Surrogate-model predictions

Crystal, Theory, Work of separation [J m⁻²]
Pm-3m NdCd(110) on Fd-3m SrPd2(100), ML-estimated r2SCAN+rVV10, 2.35
cubic CdSe (110) on a monoclinic ScNbO4 (110) substrate, ML-estimated r2SCAN+rVV10, 0.45